These calculated values have been blurred a little, so none is exact

We ran approximate hybrid DFT (HSE06) on Mg on Ga's site next to Mn on Ga's site in wurtzite GaN [P63mc] and found that its binding energy of the complex (Mg_Ga′ + Mn_Ga× ⇌ (Mg_Ga–Mn_Ga)′, energy cost of separating the pair) is 0.14 eV.
When the (Ti_Hf + H_i) complex in HfSiO4 [I41/amd] is calculated with approximate hybrid DFT (HSE06), the binding energy of the complex (neutral pair from neutral constituents, energy cost of separating the pair) is 2.79 eV.